Machine-learning estimates, not calculations

compound & method & remark & interface separation energy [J m-2] \\
\hline
MgCu$_2$ (111)/hexagonal La (0001) interface & ML-estimated r²SCAN+rVV10 & - & 2.58 \\
YGe (001)/FeP$_2$ (010) interface & ML-estimated r²SCAN+rVV10 & this method failed a lab check: work of separation & 1.81 \\
Pm-3n Nb3Au(111) on Fm-3m CeO2(111) & ML-estimated r²SCAN+rVV10 & this method failed a lab check: work of separation & 2.53 \\
LaH$_2$ (111)/ThCl$_4$ (101) interface & ML-estimated r²SCAN+rVV10 & this method failed a lab check: work of separation & 0.64 \\
Fd-3m NdMg2(110) on C2/m CoGe(100) & ML-estimated r²SCAN+rVV10 & - & 2.91 \\
LaZn (100)/LaMg$_2$ (100) interface & ML-estimated r²SCAN+rVV10 & - & 2.06 \\
KH (110)/trigonal Si$_3$N$_4$ (10$\bar{1}$0) interface & ML-estimated r²SCAN+rVV10 & - & 1.99 \\
PrH$_2$ (110)/AlInN$_2$ (010) [wurtzite (10-10)] interface & ML-estimated r²SCAN+rVV10 & this method failed a lab check: work of separation & 2.2 \\
HfN (100)/ZnF$_2$ (100) interface & ML-estimated r²SCAN+rVV10 & this method failed a lab check: work of separation & 2.47 \\
Ti$_5$Si$_3$ (10$\bar{1}$0)/TiSi (110) interface & ML-estimated r²SCAN+rVV10 & - & 4.33 \\
Nb$_5$Ge$_3$ (101)/Cu (111) interface & ML-estimated r²SCAN+rVV10 & - & 3.05 \\
Pnma Ru2Si(001) on Cc Ga2Se3(010) & ML-estimated r²SCAN+rVV10 & this method failed a lab check: work of separation & 2.27 \\
Ni$_3$C (01$\bar{1}$2)/hexagonal GaN (10$\bar{1}$0) interface & ML-estimated r²SCAN+rVV10 & this method failed a lab check: work of separation & 2.54 \\
TiB$_2$ (10$\bar{1}$2)/BaZrO$_3$ (100) interface & ML-estimated r²SCAN+rVV10 & this method failed a lab check: work of separation & 2.57 \\
YSb (100)/Ti$_3$InN (110) interface & ML-estimated r²SCAN+rVV10 & - & 2.37 \\
Mg$_2$Si (110)/Mg$_2$SiO$_4$ (100) interface & ML-estimated r²SCAN+rVV10 & - & 0.83 \\
Pm-3m BaSnO3(100) on P-3m1 Ac2O3(0001) & ML-estimated r²SCAN+rVV10 & - & 2 \\
SrMnO$_3$ (110)/Ga$_2$Se$_3$ (010) interface & ML-estimated r²SCAN+rVV10 & - & 1 \\
I4/mcm Ta2B(001) on Fm-3m VN(100) & ML-estimated r²SCAN+rVV10 & - & 4.14 \\
Fd-3m LaPt2(100) on Pmc21 AlInN2(100) [wurtzite (11-20)] & ML-estimated r²SCAN+rVV10 & this method failed a lab check: work of separation & 2.59 \\
YPt$_3$ (100)/SrHg (111) interface & ML-estimated r²SCAN+rVV10 & - & 2.82 \\
Pm-3m LaMg(110) on P6/mmm TaB2(10-11) & ML-estimated r²SCAN+rVV10 & - & 2.63 \\
Fm-3m Pd(111) on Im-3m Li(100) & ML-estimated r²SCAN+rVV10 & - & 3.06 \\
SiSe$_2$ (010)/Sc$_2$Te$_3$ (001) interface & ML-estimated r²SCAN+rVV10 & - & 0.23 \\
P63/mmc NiAs(10-11) on Pnma Ru2Si(001) & ML-estimated r²SCAN+rVV10 & - & 2.99 \\
Pt$_2$Si (112)/Ti$_3$Al (0001) interface & ML-estimated r²SCAN+rVV10 & - & 4.15 \\
CuSe$_2$ (001)/MgV$_2$O$_6$ (001) interface & ML-estimated r²SCAN+rVV10 & this method failed a lab check: work of separation & 0.34 \\
MgAl$_2$Se$_4$ (0001)/Ca$_2$Si (011) interface & ML-estimated r²SCAN+rVV10 & - & 0.44 \\
P-3m1 ZrTe2(0001) on Pm-3m Ti3AlN(100) & ML-estimated r²SCAN+rVV10 & - & 1 \\
SrMg$_2$As$_2$ (0001)/Li$_3$As (0001) interface & ML-estimated r²SCAN+rVV10 & - & 1.39 \\
SrHg (110)/cubic La (111) interface & ML-estimated r²SCAN+rVV10 & - & 1.42 \\
Mg$_2$Si (111)/Na$_3$As (0001) interface & ML-estimated r²SCAN+rVV10 & - & 0.66 \\